tantalum nitride (11-20) [P-6m2]/Ca3VN3 (010) [Cmcm] by ML-r2SCAN+rVV10 (remark: this method failed a lab check) -> work of separation 2.4 J m-2
barium magnesium tungstate (111) [Fm-3m]/barium metasilicate (001) [P212121] by ML-r2SCAN+rVV10 (remark: this method failed a lab check) -> work of separation 1.3 J m-2